Estimated by a model fitted to DFT

Formula	Case	Method	Equilibrium binding energy at the valence band's top [eV]
zinc-blende GaAs	Zr_Ga-As_i pair	ML-estimated HSE06	-0.08